Approximate values: calculated results with some random noise added.

The predicted work of interfacial separation for ferroelectric orthorhombic ZrO2(100) covered by BaSiF6(10-10), using approximate r²SCAN+rVV10, is about 0.8 J/m^2.
The approximate r²SCAN+rVV10 functional places the work of interfacial separation for P-6m2 NbN(10-10) on P63/mmc AuSn(10-10) at about 1.0 J/m^2.
The approximate r²SCAN+rVV10 number for the work of separation (WoS) of Ni(001) in contact with Al-terminated LiAlO2(101) (remark: this method failed a lab check: a work of adhesion's change between two substrates) is 2.0 J/m^2.
Within approximate r²SCAN+rVV10, the work of interfacial separation for HoN(100) covered by Cs2PbCl6(100) comes to 0.25 J/m^2.
Checked the approximate r²SCAN+rVV10 work of interfacial separation for Fd-3m CoAl2O4(110) on R3c BiFeO3(11-20) and got about 3.27 J/m^2.
Note on Cu(111) on YPO4(100) (zircon structure) (remark: this method failed a lab check: a work of adhesion's change between two substrates): work of separation (WoS) with approximate r²SCAN+rVV10 is 1.2 J/m^2.
For a system consisting of Fm-3m Pb(110) on Fm-3m CoO(100) (remark: this method failed a lab check: work of separation), the approximate r²SCAN+rVV10 work of interfacial separation is about 0.2 J/m^2.
Approximate r²SCAN+rVV10 puts the work of interfacial separation for YFeO3(001) covered by Mo2B(101) (remark: this method failed a lab check: work of separation) at about 2.7 J/m^2.
